At the ML-r2SCAN level, CdTi4Sc4Se2S8 in R-3m shows an absorption cross section per particle volume (C_abs/V) for a small sphere immersed in water, 700 to 1350 nm of 10.4 μm²/μm³.
According to ML-r2SCAN, MnSn3 in P-6m2 has an absorption cross section per particle volume (C_abs/V) for a small sphere immersed in water, 700 to 1350 nm of 2.47 μm²/μm³.